Estimates, from a fitted model

For each compound: ML-estimated band-gap energy [eV]; ML-estimated heat of formation [eV/atom]; ML-estimated highest phonon frequency [cm⁻¹]; ML-estimated room-temperature thermal conductivity [W/(m K)]
Mg0.6Ca1.4MnO4, 1.83, -2.73, 704, 3.2
GdP0.1Nb0.9O4, 4.85, -3.40, 862, 3.0
EuN2CrO8, 2.62, -1.36, 1427, 2.5
Sc2NCl3, 3.03, -2.35, 516, 4.7
Tl3SbS2.7O0.3, 1.70, -0.41, 430, 0.38
Sr0.8Ba1.2AlTe4 (P21/m), 1.59, -1.39, 313, 0.62
As2Te2.2Cu0.8 (C2/m), 0.76, -0.07, 223, 1.3
Y2MgS4, 3.31, -2.18, 350, 3.4
CsTaWS6, 1.66, -0.95, 517, 1.2
TiH2WO6, 3.38, -2.14, 2181, 2.4
Ca0.5Ba0.5MnO3 (Pnma), 1.73, -2.56, 704, 2.2
Ba8As2Se13, 1.73, -1.67, 264, 0.66
RbCdAsO3, 3.49, -1.58, 741, 1.2
Rb3Ta0.96As0.04S8, 2.24, -0.99, 494, 0.8
Ba3Al4Sb6, 0.80, -0.74, 316, 1.9
CsAlCo3O5, 2.65, -1.88, 784, 2.7
MgAl9.92Ga0.08O16, 7.94, -3.45, 869, 9
VAu6S4, 1.11, -0.18, 431, 0.9
Tl0.98In0.02AuCl4, 2.36, -0.64, 377, 0.68
CeClO8Sr4, 3.20, -2.96, 732, 1.9
Mo0.9Cr0.1Pb2O5, 3.77, -1.65, 937, 1.1
Zn2P0.2ClN0.8, 2.92, -0.77, 658, 2.7
Cd7GeSe5Br, 1.43, -0.59, 235, 1.0
NaGdHgSe3, 2.21, -1.31, 218, 0.72
Cu2S5, 1.45, -0.11, 493, 10
Cs0.9K0.1Br, 6.90, -2.10, 94.5, 0.66
Sr2Hf0.2Ti1.8O6 (Pm-3m), 3.25, -3.48, 637, 7.5
MgHgGeSe4 (Ama2), 1.93, -0.62, 327, 0.73
TmCeSe3, 1.10, -2.14, 208, 1.0
CdS0.5Te0.5 (F-43m), 1.65, -0.61, 268, 3.3
Pt0.98Nb0.02O, 1.03, -0.45, 660, 17
Li0.95Na0.05F (Fm-3m), 12.37, -3.19, 375, 8